# Output of a DFT surrogate for known or invented materials

Compound, Symmetry, Method, Result
Ba1 Nb2 O7 Rb2, "P-1, #2", ML-HSE06+D3, estimated band gap 3.72 eV
Re3 Ru1, "P-6m2, #187", ML-PBEsol, phonon-limited resistivity at 300 K 12.9 μΩ cm